Rough figures, taken from calculations and perturbed at random

We ran approximate hybrid DFT (HSE06) on the P–C complex (P$_\text{Si}$–C$_\text{Si}$) in beta-Si$_3$N$_4$ (remark: C_Si–P_Si(-5) can rearrange into a lower defect; C_Si–P_Si(-5) has rearranged away from the named sites; the host may rearrange around C_Si–P_Si(-5); C_Si–P_Si(-5) may not be converged; some electrons of C_Si–P_Si(-5) may be the host's own; some electrons of P_Si(-3) may be the host's own) and found that its binding energy (positive if they attract) (C_Si(-2) + P_Si(-3) → C_Si–P_Si(-5)) is 0.43 eV. When Sn on In's site next to interstitial O in bixbyite In2O3 (space group Ia-3) is calculated with approximate hybrid DFT (HSE06), the transition level above valence band (+2/+1) is 0.31 eV. We ran approximate hybrid DFT (HSE06) on the S–Mg complex (S$_\text{O}$–Mg$_\text{Si}$) in α-quartz SiO$_2$ (space group P3$_2$21) (remark: Mg_Si–S_O(+3) has rearranged away from the named sites; Mg_Si–S_O(+3) may not be converged; the host may rearrange around Mg_Si–S_O(+3); the host may rearrange around Mg_Si(+1); a lower state of Mg_Si(+1) may be missing; S_O(+2) may not be converged; the host may rearrange around S_O(+2)) and found that its binding energy (positive if they attract) (Mg_Si(+1) + S_O(+2) → Mg_Si–S_O(+3)) is 7.34 eV. We ran approximate hybrid DFT (HSE06) on Cl incorporated on the O sublattice (Cl$_\text{O}$) in baddeleyite (ZrO$_2$) (remark: the host may rearrange around Cl_O(+3)) and found that its transition level above valence band (+3/+1) is 0.1 eV. We ran approximate hybrid DFT (HSE06) on the N–N complex (N$_\text{O}$–N$_\text{O}$) in θ-Al$_2$O$_3$ (space group C2/m) and found that its transition level above valence band (+2/0) is 1.53 eV. We ran approximate hybrid DFT (HSE06) on Cl on S's site next to Re on W's site in 2H-WS2 (space group P63/mmc) and found that its transition level above valence band (+1/0) is 0.35 eV. We ran approximate hybrid DFT (HSE06) on N on O's site next to S on O's site in β-Ga2O3 (space group C2/m) and found that its binding energy (positive if they attract) (between neutral defects) is 0.1 eV. When Al on Si's site next to Au on Si's site in diamond cubic Si (space group Fd-3m) is calculated with approximate hybrid DFT (HSE06), the binding energy (positive if they attract) (Al_Si(-1) + Au_Si(+1) + h⁺ → Al_Si–Au_Si(+1)) is 1.2 eV. When the H–Mg complex (H$_\text{i}$–Mg$_\text{Hf}$) in ordered Hf$_{0.5}$Zr$_{0.5}$O$_2$ (space group Pc) (atomically ordered alloy) is calculated with approximate hybrid DFT (HSE06) (remark: the host may rearrange around Mg_Hf–H_i(+1)), the transition level above valence band (+1/-1) is 0.79 eV. We ran approximate DFT (r2SCAN) on vacancy-assisted diffusion of substitutional Bi on Si sites in SiC (space group F$\bar{4}$3m) (3C, singly negative, unpaired electrons: 2) (remark: The final single points moved r2SCAN's barrier by +0.19 eV, so it depends on the k-points, or on which electronic state a run finds; At the lowest form or the saddle a carrier is only weakly bound, and spreads over much of the supercell; In HSE06 the form with 0 unpaired electrons is 0.09 eV lower, and its own barrier is 4.93 eV) and found that its migration barrier (in all three dimensions) is 4.55 eV. When the Ga–B complex (Ga$_\text{As}$–B$_\text{Ga}$) in GaAs is calculated with approximate hybrid DFT (HSE06) (remark: B_Ga–Ga_As can rearrange into a lower defect; at or just beyond a band edge in HSE06), the transition level above valence band (+2/+1) is 0.65 eV. We ran approximate hybrid DFT (HSE06) on the Be–Be complex (Be$_\text{B}$–Be$_\text{B}$) in cubic BAs and found that its binding energy (positive if they attract) (between neutral defects) is -0.33 eV. We ran approximate hybrid DFT (HSE06) on the As–As complex (As$_\text{Ge}$–As$_\text{Ge}$) in argutite (GeO$_2$) and found that its binding energy (positive if they attract) (Fermi level at mid-gap) is -0.03 eV. When the N–Al complex (N$_\text{O}$–Al$_\text{Ga}$) in ZnGaInO$_4$ (space group P2/m) (atomically ordered alloy) is calculated with approximate hybrid DFT (HSE06), the binding energy (positive if they attract) (Fermi level at mid-gap) is -0.19 eV.